orthorhombic SnAu₂Rb₂ (space group #43) by ML-r2SCAN meta-GGA -> m_h 0.99 m_e
(100) tetragonal ordered Ga₀.₂Al₀.₈Sb surface (space group #82) by ML-r2SCAN meta-GGA -> H adsorption energy (r2SCAN) 0.43 eV